Compound; Space group; Functional; Predicted band gap [eV]
lanthanum heptatantalate; P-6c2, no. 188; ML-r2SCANh; 4.59
As; Cc; ML-r2SCAN+rVV10; 0.92
Rh7W3; C2/m, no. 12; ML-DFT-r2SCAN; 0.00
Ba2CoF6; Cmce; ML-r2SCAN+D4; 1.87
Re2MoB6; P63/mmc, no. 194; ML-DFT-r2SCAN; 0.00
Mg3H5Cl; Cmcm, no. 63; ML-DFT-r2SCAN; 4.03
Ni2ZnP; Pnma; ML-DFT-r2SCAN; 0.00
Ir2HgSn4; R-3m; ML-DFT-r2SCAN; 0.00